Machine-learning estimates, not calculations

| compound | method | remark | work of separation per unit area [J m⁻²] |
|---|---|---|---|
| Immm V3B4(001) on Pm-3n V3Sb(110) | ML-estimated r²SCAN+rVV10 | - | 5.97 |
| P$\bar{6}$m2 WC (11$\bar{2}$0)/I4/mcm Ba$_3$SiO$_5$ (110) interface | ML-estimated r²SCAN+rVV10 | this method failed a lab check: work of separation | 1.98 |
| I-4 Zr3Te(110) on C2/m Pt3Si(10-1) | ML-estimated r²SCAN+rVV10 | - | 5.41 |
| P4/mbm Ta$_3$B$_2$ (110)/C2/m NbAs$_2$ (10$\bar{1}$) interface | ML-estimated r²SCAN+rVV10 | - | 4.11 |
| P2$_1$/m TaSe$_3$ (001)/Pm$\bar{3}$m ScAl$_3$ (110) interface | ML-estimated r²SCAN+rVV10 | - | 1.53 |
| P6$_3$/mmc PdTe (10$\bar{1}$0)/Cmcm YGe (111) interface | ML-estimated r²SCAN+rVV10 | - | 1.55 |
| Fm-3m TbAs(100) on Pbam PbZrO3(001) | ML-estimated r²SCAN+rVV10 | this method failed a lab check: work of separation | 1.7 |
| P$\bar{3}$m1 TiTe$_2$ (0001)/P4/mmm MnIr (112) interface | ML-estimated r²SCAN+rVV10 | - | 1.52 |
| P6$_3$/mmc YSF (10$\bar{1}$0)/Pm$\bar{3}$m KMgH$_3$ (110) interface | ML-estimated r²SCAN+rVV10 | - | 0.63 |
| P63/mmc Er(0001) on P4/mmm MnIr(110) | ML-estimated r²SCAN+rVV10 | - | 3.8 |
| I4mm BaSrTi$_2$O$_6$ (110) [perovskite (100)]/Fm$\bar{3}$m Ar (100) interface | ML-estimated r²SCAN+rVV10 | - | 0.16 |
| Pnnm Ti$_2$Se (110)/P2$_1$/m MoTe$_2$ (001) interface | ML-estimated r²SCAN+rVV10 | - | 1.93 |